crystal  space group  theory  result
LiGaOS  #14  ML-DFT-HSE06  high-frequency dielectric constant 3.65
Sn-terminated orthorhombic perovskite-type CaSnO₃(010) covered by Sn(100)  -  ML-r²SCAN+rVV10 with HSE06 band edges  Ec − EF at the interface 1.14 eV
Ba2CrS4  Cmc21  ML-DFT-r2SCAN  predicted E_gap 0.40 eV
Hf₄TaCo₆Ni₂  #166  ML-DFT-r2SCAN  G 85 GPa